# Machine-learning estimates for possibly hypothetical materials (not calculations)

Ba₆GdSi₂Sn₆Rh₆ in No. 64; ML-DFT-r2SCAN; ω_p 1.88 eV